Compound & Symmetry & System & Functional & Remark & Result \\
\hline
KH$_{2}$ICl$_{8}$ & P$\bar{1}$, No. 2 & - & ML-r²SCAN+rVV10 & - & ΔE$_{f}$ -0.78 eV/atom \\
InSbSe & Pm, No. 6 & substitutional P on the Se site, Δμ at the growth limit of lowest defect ΔH$_{f}$ & ML-r²SCAN+rVV10 with HSE06 band edges & further charges may be stable & defect formation energy at mid-gap 0.65 eV \\
amorphous SiO2/HfO2 with an oxide layer of 75% In and 25% Te & - & - & ML-r2SCAN & a learned potential made the glass; this method failed a lab check; the HfO2 is largely crystalline & ΔVt -0.254 V \\
film of crystalline TaC on amorphous HfSiO$_{4}$ & - & - & ML-r2SCAN & a learned potential made the glass; this method failed a lab check & effective metal work function 4.24 eV \\
Sc2SiSe5 & P-1 & - & ML-r2SCAN & - & modulus of elasticity in shear 19.5 GPa \\
Dy$_{4}$AlGa$_{3}$O$_{12}$ & Pnma, No. 62 & - & ML-HSE06 & - & ε$_{∞}$ 3.86 \\
Hg0.3125Zn0.1875Mg0.5S0.4375Se0.3125Te0.25/Hg0.25Cd0.75S0.4375Se0.5625 on InP(110) & - & - & ML-HSE06+SOC & this method failed a lab check & conduction band discontinuity ΔE$_{c}$ (positive if higher in Hg$_{0.25}$Cd$_{0.75}$S$_{0.4375}$Se$_{0.5625}$) -0.57 eV \\
a-Hf–Ta–Zr–O (26.3 at.% Hf, 4.9 at.% Ta, 1.3 at.% Zr and 67.5 at.% O) & - & - & ML-r²SCAN+rVV10 & a learned potential made the glass & formation energy -3.62 eV/atom \\